compound	theory	remark	electron barrier [eV]
ruthenium dioxide (110) contact to ML molybdenum diselenide	ML-r2SCAN+rVV10 with HSE06 band edges	this method failed a lab check	1.4